NiOs₂Ir₉ intermetallic (space group P4/mmm, no. 123) by ML-r2SCAN meta-GGA => plasma frequency 5.91 eV
MnRu₂ intermetallic (space group Cmcm, no. 63) by ML-r2SCAN meta-GGA => plasma frequency 3.69 eV
Ir₂CuGa₂ intermetallic (space group P4/mbm, no. 127) by ML-r2SCAN meta-GGA => plasma frequency 4.91 eV
La3Pt2Au4 (space group C2/m) by ML-r2SCAN meta-GGA => plasma frequency 3.75 eV
MgFe intermetallic (space group P6/mmm, no. 191) by an ML model of the bands' velocities (r2SCAN, with PBEsol's spin-orbit correction) => plasma energy in r2SCAN 3.56 eV
Y3Cu3Sb6Pd8Au2 (space group I-4m2) by ML-r2SCAN meta-GGA => plasma frequency 3.62 eV
uranium diboride (space group P6/mmm, no. 191) by ML-r2SCAN meta-GGA => plasma frequency 4.30 eV
Ti₈SiGe₂ (space group C2/m, no. 12) by ML-r2SCAN meta-GGA => plasma frequency 1.51 eV
Ag₁₄AuCa intermetallic (space group Amm2, no. 38) by ML-r2SCAN meta-GGA => plasma frequency 6.29 eV
NiPdZnGa intermetallic (space group F4̄3m, no. 216) by ML-r2SCAN meta-GGA => plasma frequency 7.57 eV
Sc₂NdRu₂ intermetallic (space group Cmmm, no. 65) by ML-r2SCAN meta-GGA => plasma frequency 3.98 eV
Sc₁₂Cu₄Ni₆Ag₈C₅ (space group Fd3̄m, no. 227) by ML-r2SCAN meta-GGA => plasma frequency 1.93 eV
BaPtAl (space group P63/mmc) by ML-r2SCAN meta-GGA => plasma frequency 4.72 eV
magnesium palladium phosphide Mg₂Pd₃P₂ (space group C2/m, no. 12) by ML-r2SCAN meta-GGA => plasma frequency 3.98 eV
Zr₈ZnSr₄ intermetallic (space group I4/m, no. 87) by ML-r2SCAN meta-GGA => plasma frequency 1.96 eV
Sr₉Ni₂₄Te₄As₁₄ (space group C2/m, no. 12) by ML-r2SCAN meta-GGA => plasma frequency 2.31 eV
SrCaMoTe4 (space group Pbam) by ML-r2SCAN meta-GGA => plasma frequency 1.19 eV
BaSr₂CaAu intermetallic (space group P3̄m1, no. 164) by ML-r2SCAN meta-GGA => plasma frequency 2.17 eV
Ti₄In₂PN (space group P4/nmm, no. 129) by ML-r2SCAN meta-GGA => plasma energy in r2SCAN 2.66 eV
SiNiPd₂ (space group Ama2, no. 40) by ML-r2SCAN meta-GGA => plasma frequency 3.49 eV
YPt₆In intermetallic (space group P4/mmm, no. 123) by ML-r2SCAN meta-GGA => plasma frequency 4.31 eV
EuY₂Tl₉Br₁₂O₁₂ (space group P4mm, no. 99) by ML-r2SCAN+rVV10 => plasma frequency 0.62 eV
vanadium platinum germanide VPt₂Ge (space group P4/mmm, no. 123) by ML-r2SCAN meta-GGA => plasma frequency 3.25 eV
ZrNbCu (space group P4/nmm) by ML-r2SCAN meta-GGA => plasma frequency 5.01 eV
lanthanum tin phosphide La₂SnP (space group Cmcm, no. 63) by ML-r2SCAN+rVV10 => plasma frequency 2.37 eV
zirconium molybdenum phosphide Zr₅MoP₂ (space group I4/mmm, no. 139) by ML-r2SCAN meta-GGA => plasma frequency 3.37 eV
Sr2AgGe2Au (space group R3) by ML-r2SCAN meta-GGA => plasma frequency 2.48 eV
yttrium gallium silicide YGa₂Si₂ (space group P4/nmm, no. 129) by ML-r2SCAN meta-GGA => plasma frequency 5.64 eV
Sc₂Co₂Al intermetallic (space group Immm, no. 71) by ML-r2SCAN meta-GGA => plasma frequency 3.21 eV
indium chromium vanadium telluride InCr₃VTe₈ (space group R3m, no. 160) by ML-r2SCAN+rVV10 => plasma frequency 1.03 eV
strontium copper silicide Sr₃Cu₄Si₂ (space group C2/m, no. 12) by ML-r2SCAN meta-GGA => plasma frequency 3.29 eV
BaAgAlSn₂ intermetallic (space group I4̄m2, no. 119) by ML-r2SCAN meta-GGA => plasma frequency 2.83 eV